Output of a DFT surrogate for real and hypothetical materials (not first-principles results):

With ML-RPBE, we obtain for a Mg2GaGe12Ru12(001) slab (Imma, no. 74) an adsorption energy of atomic sulfur at the GGA-RPBE level of -0.9 eV.

Calculations on Zn3Re14B6Ir6W2 (P21/m) with ML-DFT (r2SCAN) yield a plasma frequency of 2.8 eV.

With ML-DFT (r2SCAN), we obtain for the (010) surface of Ba2TiSiP4 (Cmc21) a valence band maximum below the vacuum level of 3.2 eV.

Calculations on CuGePS (R3m, no. 160) with ML-GW (G0W0 from HSE06) yield an estimated bandgap energy of 0.6 eV.

With ML-hybrid DFT (HSE06), we obtain for substitutional N on the O site in LiPrO2 (P2_1/c, no. 14) (remark: further charges may be stable; 4f levels left out) a charge-state transition level (-/0) referenced to the VBM of 2.0 eV.

With ML-DFT (r2SCAN), we obtain for CeSrPt2Cu4 (Amm2, no. 38) a K_0 of 90 GPa.

Calculations on Ba4YMg9In2 (R-3m) with ML-DFT (r2SCAN) yield a rigidity modulus of 17 GPa.

Calculations on ZnMn4Te5 (I4/mmm, no. 139) with ML-r²SCAN+rVV10 yield an electron effective mass m* of 0.4 mₑ.

Calculations on a neutral Ca vacancy in monocalcium dialuminate (Cmcm, no. 63) (in the calcium-rich limit) with ML-r²SCAN+U yield a formation enthalpy of 11.2 eV.

With ML-r²SCANh, we obtain for Y2MoO6 (P42/mnm) a low-frequency dielectric constant of 41.

Calculations on InAlS3 (P6_1, no. 169) (T/K = 300) with ML-DFT (r2SCAN) yield a lattice thermal conductivity κ_l in the absence of isotopic disorder of 3.2 W m-1 K-1.

Calculations on the a-Al0.9B0.1O1.5–indium arsenide interface with ML-r²SCAN with hybrid band edges (remark: a learned potential made the glass; this method failed a lab check) yield a conduction band offset E_c(Al0.9B0.1O1.5) − E_c(InAs) of 3.8 eV.

Calculations on lithium fluoride (100)/MgPdF6 (0001) with ML-r²SCAN+rVV10 with HSE06 band edges yield a valence band offset E_v(LiF) − E_v(MgPdF6) of 1.3 eV.

With ML-r²SCAN+U+rVV10, we obtain for Al2PO6 (P3, no. 143) a K_0 of 75 GPa.

With ML-DFT (r2SCAN), we obtain for CsLiEr2Cl8 (P2/c, no. 13) a r2SCAN electronic dielectric constant of 2.8.

Calculations on Mg2V2Cd3O10 (P-62m) with ML-DFT (r2SCAN) yield an effective mass (holes) of 3 mₑ.

With ML-r²SCAN+rVV10, we obtain for amorphous NbB (atomic ratio Nb:B = 89:11) (remark: a learned potential made the glass) a mass density of 8.0 g/cm^3.

With ML-DFT (r2SCAN), we obtain for Li8GeO3N2 (I-4m2, no. 119) a low-frequency dielectric constant of 10.

Calculations on a pentatantalum trisilicide/β-Ga2O3 (010) Schottky junction with ML-DFT (r2SCAN) yield an interface energy E_int of 1.7 J/m2.

With ML-DFT (r2SCAN), we obtain for amorphous Si–Al–B–O–N (22.6 at.% Si, 8.9 at.% Al, 5.5 at.% B, 55.4 at.% O and 7.6 at.% N) (remark: a learned potential made the glass) a DC dielectric constant of 4.9.

Calculations on LaP5Cd7 (Imm2, no. 44) with ML-DFT (r2SCAN) yield an E_form of -0.4 eV per atom.

Calculations on SrCuIn2 (Cmcm, no. 63) with ML-DFT (r2SCAN) yield a direction-averaged coefficient of linear thermal expansion (CLTE) at 300 K of 19 10⁻⁶/K.

Calculations on HgZnTe2 (I-42d, no. 122) with ML-r²SCAN and r²SCAN+rVV10 yield a low-frequency dielectric constant of 15.

With ML-DFT (r2SCAN), we obtain for an AlSi2P(01-18) slab (R3m, no. 160) (from the bulk band edges) a valence band maximum below the vacuum level of 5.4 eV.

With ML-HSE06 + spin-orbit coupling, we obtain for Cd0.375Mg0.625Te/Zn0.375Cd0.625Te on Hg0.125Cd0.875Te(001) (remark: this method failed a lab check) a valence band offset E_v(Cd0.375Mg0.625Te) − E_v(Zn0.375Cd0.625Te) of -0.5 eV.

Calculations on BaMn3O4 (Pmmm, no. 47) with ML-r²SCAN+U yield an E_form of -2.2 eV per atom.

Calculations on Th5Zn2Sb2 (Cmce, no. 64) with ML-r²SCAN+rVV10 yield an estimated bandgap energy of 0.0 eV.

With ML-r²SCAN+rVV10 with HSE06 band edges, we obtain for neodymium orthoborate (100) with an YGe3 (010) overlayer (remark: this method failed a lab check; 4f levels left out) a Schottky barrier to the conduction band of 1.5 eV.

Calculations on nickel (111)/arsenene monolayer with ML-r²SCAN+rVV10 with HSE06 band edges (remark: this method failed a lab check) yield a Schottky barrier to the conduction band of 0.9 eV.

Calculations on VSb3(PO4)6 (R3, no. 146) with ML-HSE06, on the structure from r²SCAN+U yield an electronic contribution to the dielectric constant of 2.8.

With ML-DFT (r2SCAN), we obtain for a gadolinium hexaboride/InGaP2 (001) Schottky junction an interface energy E_int of 0.4 J/m2.

With ML-DFT (r2SCAN), we obtain for Sb3Ru on a-ZrO2, with 7 O/nm² at the interface (remark: a learned potential made the glass; this method failed a lab check) a WF_eff of 5.2 eV.